Surrogate-model predictions

Ce(001) on Si3N4(0001) (β-silicon nitride structure) by estimated r2SCAN+rVV10 (remark: this method failed its lab check) → work of separation 2.8 J/m²
P-62m TaN (11-20)/Pm-3m VTc (100) by estimated r2SCAN+rVV10 → work of separation 5.4 J/m²